Compound; Symmetry; System; Theory; Remark; Defect formation energy at mid-gap [eV]
BaSe3; P-421m; F on Se's site, in the growth that favours it most; ML-r2SCAN+rVV10 with HSE06 band edges; further charges may be stable; 1.3
CuTiF₆; C2/c; H interstitial (Hᵢ), growth conditions giving the lowest defect formation energy; ML-r2SCAN with HSE06 band edges; further charges may be stable; 0.2
FePS; P21/c; Se on S's site, in the growth that favours it most; ML-r2SCAN with HSE06 band edges; further charges may be stable; 0.5
Ba₂TiO₄; I4/mmm; substitutional F impurity at the O site (F(O)), growth conditions giving the lowest defect formation energy; ML-r2SCAN with HSE06 band edges; further charges may be stable; -1.8
CdSiAs₂; I4̄2d; substitutional N impurity at the As site (N(As)), growth conditions giving the lowest defect formation energy; ML-r2SCAN with HSE06 band edges; further charges may be stable; 2.2
AgHg₂AlTe₄; I4̄2m; antisite Al on the Hg sublattice (Al(Hg)), growth conditions giving the lowest defect formation energy; ML-r2SCAN+rVV10 with HSE06 band edges; further charges may be stable; 0.1
AgAlSe₂; I4̄2d; native Se interstitial (Seᵢ), growth conditions giving the lowest defect formation energy; ML-r2SCAN with HSE06 band edges; further charges may be stable; 1.6
CdZn₄S₅; P3m1; S vacancy (V(S)), growth conditions giving the lowest defect formation energy; ML-r2SCAN with HSE06 band edges; further charges may be stable; 1.2
Mg₆BeZnTe₈; R3m; antisite Be on the Mg sublattice (Be(Mg)), growth conditions giving the lowest defect formation energy; ML-r2SCAN+rVV10 with HSE06 band edges; further charges may be stable; 0.0
Ga₃AlAs₄; P4̄3m; substitutional O impurity at the As site (O(As)), growth conditions giving the lowest defect formation energy; ML-r2SCAN with HSE06 band edges; further charges may be stable; 3.6
Li₂Sn₂Te₃; R3̄m; Sn vacancy (V(Sn)), growth conditions giving the lowest defect formation energy; ML-r2SCAN+rVV10 with HSE06 band edges; further charges may be stable; -0.6
InAl₂P₃; Cc; H interstitial (Hᵢ), growth conditions giving the lowest defect formation energy; ML-r2SCAN with HSE06 band edges; further charges may be stable; 1.9
AgInP2Se6; P-31c; Br on Se's site, in the growth that favours it most; ML-r2SCAN+rVV10 with HSE06 band edges; further charges may be stable; 1.1
BaCd(BO₃)F; P6̄; Cd vacancy (V(Cd)), growth conditions giving the lowest defect formation energy; ML-r2SCAN with HSE06 band edges; further charges may be stable; 2.2
Cu₂PbSnSe₃S; Cm; substitutional Ni impurity at the Sn site (Ni(Sn)), growth conditions giving the lowest defect formation energy; ML-r2SCAN with HSE06 band edges; further charges may be stable; 1.0
BaMg₂As₂; P3̄m1; substitutional K impurity at the Ba site (K(Ba)), growth conditions giving the lowest defect formation energy; ML-r2SCAN+rVV10 with HSE06 band edges; further charges may be stable; -0.1